Estimates, from a fitted model

Columns: ML-estimated band gap [electron volts]; ML-estimated thermal conductivity κ [W/(m K)]; ML-estimated enthalpy of formation ΔH_f [eV/atom]; ML-estimated Debye temperature [K]; ML-estimated static dielectric constant ε(0)
double perovskite LiNd2OsO6, 1.38 2.33 -2.7 394 20.1
TlCu3GeS4, 1.86 0.72 -0.40 265 13.1
Cd0.84Ga0.16O, 2.50 4.04 -1.5 346 15.2
BaGe4In2Ir4, 0.23 2.81 -0.52 269 29.8
LiP0.99As0.01F6, 10.25 3.20 -3.0 352 4.59
Mg0.05Zn0.957Te0.945Sb0.049, 2.14 4.76 -0.60 224 10.5
Cu2Te8WBr2Cl6, 1.16 0.60 -0.47 156 15.6
Lu0.6Er1.4CdS4 (lutetium erbium cadmium sulfide) (Fd-3m), 2.50 2.40 -1.9 238 12.8
cesium tetrabromogallate, 4.68 0.491 -1.5 115 5.5
Sr2MgTe3 (strontium magnesium telluride), 3.01 1.74 -1.6 211 11.4
Ga40Si2H24, 1.94 7.2 -0.01 290 21.8
SnTeRh, 0.60 5.6 -0.49 298 33.6
K3Ta2S11F (Cc), 2.23 0.93 -1.1 194 9.3
Cu0.75Ag0.2In0.97Cr0.03Te2, 0.93 1.80 -0.31 183 12.7
YC3O9, 6.74 3.98 -1.9 342 4.75
Ge0.9Sn0.1Bi4Te7, 0.20 0.83 -0.20 154 164
TlHoTe2 (thallium holmium telluride) (I4/mcm), 0.95 0.91 -1.1 156 22.7
CuGa5S8 (copper gallium sulfide), 2.57 3.45 -0.9 323 9.1
Al1.48Ga0.52O3, 7.20 10.6 -3.2 811 10.4
Mn4Sb2O9, 2.71 4.56 -1.9 461 13.7
Al0.96Ga0.04Sb0.44As0.56, 1.64 13.4 -0.42 337 11.3
VAg(BrO4)2, 2.20 0.99 -0.49 252 11.8
Y2Er3Ga3O12, 4.80 4.80 -3.3 461 12.1
aluminium monoselenide, 2.32 14.3 -1.0 243 8.4